Surrogate-model predictions:

ML-LDA gives YSc₃In₅Ga₂ (space group P2/m, no. 10) a predicted band gap of 0.00 eV. ML-r²SCAN predicts that Ti₁₀GaSb₅ (space group I422, no. 97) has a B0 of 124 GPa. ML-r²SCAN gives Sc3CuTe2 (space group C2/m) a shear modulus of elasticity of 34.7 GPa. ML-r²SCAN predicts that WAl₅Pd₄ (space group P4/mmm, no. 123) has a B0 of 172 GPa. ML-r²SCAN predicts that Yb5Co2Ni6 (space group R-3m) has a ΔEf of -0.22 eV atom⁻¹. ML-r²SCAN gives IrGa in contact with GaN(0001) an interface energy of 1.36 J m-2. ML-r²SCAN predicts that InGaSiTeSe (space group P3m1, no. 156) has an ε_inf of 9.1. ML-HSE predicts that RbAcSiO₄ (space group P2₁/m, no. 11) has an ε_inf of 2.85.